# Approximate values from a learned model for real and hypothetical materials (not calculations)

ML-r2SCAN with HSE06 band edges predicts that VGe2 on Si(001), with segregated Mg (remark: this method failed a lab check) has an electron barrier height of 0.44 eV.
ML-r2SCAN with HSE06 band edges predicts that the interface between V₂C and β-Ga₂O₃(100) (remark: this method failed a lab check) has an electron barrier height of 0.21 eV.